A fitted model's guesses for materials that may not exist (not first-principles results).

[ML-r2SCAN] WRhPd2 [P4/mmm, tetragonal]: interband ε_2 at 1.25 eV = 48.9
[ML-r2SCAN] W4AlC2O [P-6m2, hexagonal]: spectral reflectance R(λ) at 550 nm = 47.8 %